We used a machine-learned model to estimate what the named method would give for every value below; these are not calculations or measurements. Some random noise has been added.

Estimated segregation energy (negative when the best interface site is more stable than a site inside the semiconductor) for Zn at an interstitial site at the buried interface of amorphous HfO2-covered Si(001) (remark: an idealized interface; a learned potential made the glass) (estimated r2SCAN): -2.7 eV.
Estimated HSE06 neutral-state binding energy for the Ti-on-Cu substitution and Zn at an interstitial site side by side in cuprite Cu2O: 2.5 eV.
This section concerns the W_i defect at the interface of TaGe2 (CrSi2 type) on Ge(111) (remark: an idealized interface), whose segregation energy (negative when the best interface site is more stable than a site inside the semiconductor) in estimated r2SCAN is -4.0 eV.
For a cluster of two In and one Ge substituted next to a vacancy in Si (Fd-3m) (remark: all defects neutral), we find the estimated HSE06 overall binding energy to be about 4.1 eV.
In the case of one Au atom in an interstitial position adjacent to one Cr atom in an interstitial position in SiGe, ordered as zinc blende (the real alloy is random), the pair stabilization energy (energy saved by combining two neutral defects into a neutral complex) from estimated HSE06 is 0.52 eV.
For a system consisting of an extra Cl atom between lattice sites immediately neighbouring substitutional Ta on the Ti site in rutile TiO2, the estimated HSE06 pair binding energy (neutral charge states, negative if unbound) is 3.1 eV.
Estimated HSE06 puts the pair dissociation energy (energy needed to split the neutral pair into isolated neutral defects) for monolayer MoTe2 containing vanadium occupying one Te site and Au on the Te sublattice as nearest neighbours at about 0.67 eV.
Going by estimated HSE06, the binding energy (drop in energy from two distant neutral defects to one neutral pair) for one Ta atom in place of a host Ge atom in the first coordination shell of the Ru_Ge substitutional defect in Ge should be 2.0 eV.
In the estimated r2SCAN description of Pt at an interstitial site located at the Si(110)/Zr5Ge3 (Mn5Si3 type) boundary (remark: an idealized interface), the interface segregation energy is about -3.0 eV.
The estimated r2SCAN value of the segregation energy (dopant energy at the best interface site minus that inside the semiconductor) for Ni at an interstitial site at the plane of contact between Sn and Si(001) (remark: an idealized interface) is -1.0 eV.
System: one Na atom in an interstitial position with the Cr interstitial as its nearest neighbour in SiGe (F-43m); functional: estimated HSE06; defect-pair binding energy (all species neutral, positive for attraction): 0.8 eV.
Evaluating the segregation energy (negative when the best interface site is more stable than a site inside the semiconductor) for the Al/Ge(001) heterointerface hosting the As_Ge substitutional defect (remark: an idealized interface) with estimated r2SCAN gives -1.4 eV.
Checked the estimated r2SCAN relaxed interfacial work of separation for Ag(111) on Al-ended Ti2AlC(0001) (211 MAX structure) with 3.1 atoms/nm² of F where the two meet (remark: not checked against measurements) and got 1.6 J/m².
This section concerns the first-neighbour pair formed by a single Se atom replacing O and Zn substituting for Y in bixbyite Y2O3 (remark: all defects neutral), whose defect-pair binding energy in estimated HSE06 is about 1.7 eV.
The neutral complex binding energy obtained with estimated HSE06 for the first-neighbour pair formed by a single Sr atom replacing Ti and a single Ta interstitial in rutile TiO2 is about 5.3 eV.
Evaluating the defect-defect binding energy for the nearest-neighbour configuration of one Zr atom in an interstitial position and Co at a site normally held by Ge in SiGe, ordered as zinc blende (the real alloy is random) (remark: all defects neutral) with estimated HSE06 gives 2.0 eV.
For the Al_Si substitutional defect at the junction of Zr5Si3 (Mn5Si3 type) and Si(111) (remark: an idealized interface), the interface segregation energy expected from estimated r2SCAN is -0.76 eV.
